Estimates, from a fitted model

For each compound: ML-estimated energy gap [electron volts]; ML-estimated atomic volume Ω [Å³]
Ga<sub>0.917</sub>In<sub>0.083</sub>As<sub>0.2</sub>Sb<sub>0.8</sub> (space group F-43m): 0.62 28
Sn<sub>0.45</sub>Pb<sub>0.55</sub>Br<sub>2</sub>: 3.2 31
Cs<sub>5</sub>ScFe<sub>2</sub>N<sub>12</sub>O<sub>24</sub>: 2.5 14.6
BaEu2FeO5: 2.0 14.3
MnSbSe: 1.0 23
Ga<sub>0.02</sub>Sc<sub>0.98</sub>Te<sub>2</sub>Tl: 0.62 31
CeMg3As3: 0.80 24
SrCl1.8Br0.2: 7.2 28